* film of Nb3Ga on AlAs(110): ML-r2SCAN with HSE06 band edges (remark: this method failed a lab check) barrier height ΦBn 0.69 eV
* film of ZrGa2 on Ge(111): ML-r2SCAN with HSE06 band edges (remark: this method failed a lab check) barrier height ΦBn 0.45 eV
* film of Au3Cu on ZnTe(001): ML-r2SCAN with HSE06 band edges (remark: this method failed a lab check) barrier height ΦBn 1.25 eV
* film of ZrZn on ZnO(000-1): ML-r2SCAN with HSE06 band edges (remark: this method failed a lab check) barrier height ΦBn 0.04 eV
* film of VP on CdTe(001): ML-r2SCAN with HSE06 band edges (remark: this method failed a lab check) barrier height ΦBn 0.51 eV
* film of YPt3 on InAs(110): ML-r2SCAN with HSE06 band edges (remark: this method failed a lab check) barrier height ΦBn -0.39 eV
* film of PdSb2 on AlGaN2(000-1): ML-r2SCAN with HSE06 band edges (remark: this method failed a lab check) barrier height ΦBn 2.58 eV
* film of AuZn on 4H-SiC(000-1): ML-r2SCAN with HSE06 band edges (remark: this method failed a lab check) barrier height ΦBn 2.59 eV
* film of WB2 on AlSb(001): ML-r2SCAN with HSE06 band edges (remark: this method failed a lab check) barrier height ΦBn 0.86 eV
* film of AuPb2 on GaN(000-1): ML-r2SCAN with HSE06 band edges (remark: this method failed a lab check) barrier height ΦBn 2.10 eV
* film of Co2Si on Si(001), with Ge segregated at the interface: ML-r2SCAN with HSE06 band edges (remark: this method failed a lab check) barrier height ΦBn 0.59 eV
* Ir2P on Ge(001): ML-r2SCAN with HSE06 band edges (remark: this method failed a lab check) barrier height ΦBn 0.56 eV
* NiSi2 on AlAs(110): ML-r2SCAN with HSE06 band edges (remark: this method failed a lab check) barrier height ΦBn 0.91 eV
* TiRu on 6H-SiC(000-1): ML-r2SCAN with HSE06 band edges (remark: this method failed a lab check) barrier height ΦBn 1.49 eV
* film of HfB2 on β-Ga2O3(-201): ML-r2SCAN with HSE06 band edges (remark: this method failed a lab check) barrier height ΦBn -0.11 eV
* CaMg2 on Si(001), with segregated Al: ML-r2SCAN with HSE06 band edges (remark: this method failed a lab check) barrier height ΦBn 0.31 eV